amorphous Ta90W10 oxide / ML-r²SCAN with HSE06's shift (remark: a learned potential made the glass; this method failed a lab check) / estimated Tauc gap: 4.4 eV
film of AlB₂(101̄1) [P6/mmm] on Sr₂GeSe₄(010) [Ama2], fit 2 / ML-r²SCAN+rVV10 with HSE06 band edges (remark: this method failed a lab check) / electron barrier: 0.9 eV
La6PdAu2N (P21/c) / ML-r2SCAN meta-GGA / plasma frequency: 1.8 eV
CeO₂(110)/Au(001) interface / ML-r²SCAN+rVV10 with HSE06 band edges / electron barrier: 1.4 eV
Sb(BF₄)F₄ (Cmcm, #63) / ML-r²SCAN+rVV10 / estimated band gap: 5.4 eV
amorphous Hf–La–P–O (17.8 at.% Hf, 8.7 at.% La, 7.1 at.% P and 66.4 at.% O) / ML-r2SCAN meta-GGA (remark: a learned potential made the glass) / static dielectric constant: 16
Fe₈Cu₃AlGa₂Ge₅ (Pm, #6) / ML-r2SCAN meta-GGA / energy of formation: 0.0 eV per atom
Li3In2As3 (P63mc), (10-10) surface / ML-r2SCAN meta-GGA / ionization potential: 4.0 eV